Estimates, from a fitted model

For each compound: ML-estimated atomic volume [Å³]; ML-estimated melting point [K]
YBaKSe3 | 31 1600
K1.9Na0.1IrBr6 | 30 710
PtNa4N3 | 15.3 960
VAl | 14.6 1800
H8C5AuBrN2 | 11.5 460
SrSi3GeO9 | 12.5 1700
Rb2SCl6 | 27 760
C4H11AuBIBr2 | 13.9 430